Compound	Method	Remark	Electron injection barrier [eV]
CuGa₂ on a zinc selenide (001) substrate	ML-r2SCAN with HSE06 band edges	this method failed a lab check	0.8